{"compound": "In2GaP3", "space_group": "P6_3mc", "method": "ML-r2SCAN", "first moment of the normalized phonon density of states [1/cm]": 217}
{"compound": "Ba3RaGa4F20", "space_group": "Pmmn", "method": "ML-r2SCAN", "first moment of the normalized phonon density of states [1/cm]": 262}
{"compound": "CrO(OH)", "space_group": "P2_1/c", "method": "ML-r2SCAN+U", "first moment of the normalized phonon density of states [1/cm]": 731}
{"compound": "MnSi", "space_group": "P213", "method": "ML-r2SCAN", "first moment of the normalized phonon density of states [1/cm]": 275}
{"compound": "Hf4Nb3Ni4P4", "space_group": "Pnma", "method": "ML-r2SCAN", "first moment of the normalized phonon density of states [1/cm]": 213}
{"compound": "GaCu2OsF14", "space_group": "Imma", "method": "ML-r2SCAN", "first moment of the normalized phonon density of states [1/cm]": 300}
{"compound": "RaTi4(AsO4)6", "space_group": "R-3", "method": "ML-r2SCAN", "first moment of the normalized phonon density of states [1/cm]": 411}
{"compound": "La2NI2Cl", "space_group": "Ibam", "method": "ML-r2SCAN+rVV10", "first moment of the normalized phonon density of states [1/cm]": 165}
{"compound": "Ba2In2Se5", "space_group": "P-3m1", "method": "ML-r2SCAN+rVV10", "first moment of the normalized phonon density of states [1/cm]": 116}
{"compound": "Be6Tl2Fe2Mo3O19", "space_group": "P1", "method": "ML-r2SCAN", "first moment of the normalized phonon density of states [1/cm]": 445}
{"compound": "Sr2Nb5CuO16", "space_group": "P-1", "method": "ML-r2SCAN", "first moment of the normalized phonon density of states [1/cm]": 357}
{"compound": "NaSCN", "space_group": "Pbcm", "method": "ML-r2SCAN", "first moment of the normalized phonon density of states [1/cm]": 413}